Values estimated by a neural network

At the ML-r²SCAN+rVV10 and r²SCAN level, tetragonal BaBrCl (space group No. 129) shows a maximum polar-mode LO frequency ωLO of 213 cm-1.
At the ML-r²SCAN level, monoclinic KBi₅S₈ (space group No. 12) shows a maximum polar-mode LO frequency ωLO of 302 cm-1.
At the ML-r²SCAN+rVV10 and r²SCAN level, monoclinic CH₃Cl₃Te (space group No. 14) shows a maximum polar-mode LO frequency ωLO of 3129 cm-1.
According to ML-r²SCAN, AgAlSSe (space group Cc) has a maximum polar-mode LO frequency ωLO of 473 cm-1.
At the ML-r²SCAN level, Ba3GaMoO7 (space group I-42m) shows a maximum polar-mode LO frequency ωLO of 727 cm-1.
According to ML-r²SCAN, Ba2CoSbO6 (space group Fm-3m) has a maximum polar-mode LO frequency ωLO of 666 cm-1.
According to ML-r²SCAN+U and HSE06, tetragonal Cs₃CoF₅ (space group No. 140) has a maximum polar-mode LO frequency ωLO of 522 cm-1.
According to ML-r²SCAN, monoclinic CuMo₂SbO₈ (space group No. 15) has a maximum polar-mode LO frequency ωLO of 880 cm-1.
At the ML-r²SCAN+rVV10 and r²SCAN level, LaGd3S4I4 (space group R-3m) shows a maximum polar-mode LO frequency ωLO of 315 cm-1.
At the ML-r²SCAN level, orthorhombic C₁₂H₁₄O₃ (space group No. 64) shows a maximum polar-mode LO frequency ωLO of 3325 cm-1.
According to ML-r²SCAN+rVV10 and r²SCAN, monoclinic TeSn₆F₁₆ (space group No. 15) has a maximum polar-mode LO frequency ωLO of 556 cm-1.
According to ML-r²SCAN+U and HSE06, hexagonal SrMnGeO₅ (space group No. 194) has a maximum polar-mode LO frequency ωLO of 794 cm-1.
According to ML-r²SCAN and r²SCAN+rVV10, triclinic GaS₂ (space group No. 2) has a maximum polar-mode LO frequency ωLO of 456 cm-1.
According to ML-r²SCAN, YTaO4 (space group P41) has a maximum polar-mode LO frequency ωLO of 844 cm-1.
At the ML-r²SCAN level, tetragonal Be₄I₃Se (space group No. 115) shows a maximum polar-mode LO frequency ωLO of 596 cm-1.
At the ML-r²SCAN level, Pr4NS3Br3 (space group P63mc) shows a maximum polar-mode LO frequency ωLO of 529 cm-1.
At the ML-r²SCAN+rVV10 and r²SCAN level, monoclinic MgBeCd₆Te₄Se₄ (space group No. 15) shows a maximum polar-mode LO frequency ωLO of 449 cm-1.
According to ML-r²SCAN, tetragonal CrCu₂F₈ (space group No. 97) has a maximum polar-mode LO frequency ωLO of 674 cm-1.
According to ML-r²SCAN and r²SCAN+rVV10, orthorhombic RbCdBr₂F (space group No. 62) has a maximum polar-mode LO frequency ωLO of 400 cm-1.
At the ML-r²SCAN+rVV10 and r²SCAN level, W3TcSe2S6 (space group P-6m2) shows a maximum polar-mode LO frequency ωLO of 450 cm-1.
At the ML-r²SCAN+U and HSE06 level, triclinic BaZnMn(PO₄)₂ (space group No. 2) shows a maximum polar-mode LO frequency ωLO of 1178 cm-1.
According to ML-r²SCAN, HoNbO4 (space group I41/a) has a maximum polar-mode LO frequency ωLO of 836 cm-1.
According to ML-PBEsol+U, cubic CaMnSbF (space group No. 216) has a maximum polar-mode LO frequency ωLO of 332 cm-1.
According to ML-r²SCAN+U and HSE06, monoclinic ScV₃O₉ (space group No. 15) has a maximum polar-mode LO frequency ωLO of 1063 cm-1.